A fitted model's guesses for materials that may not exist (not calculations).

According to ML-r²SCAN with HSE06 band edges, a F(S) center in NdCuS₂ [P2₁/c, No. 14] (growth conditions giving the lowest defect formation energy) (remark: further charges may be stable) has a formation energy with Fermi level in mid gap of 1.38 eV.